Task: estimate the ML-DFT (r2SCAN) result for BaSr2Mg12Zn3 [Pmma].
Answer: reflectance at the local minimum of the reflection spectrum 70.6 %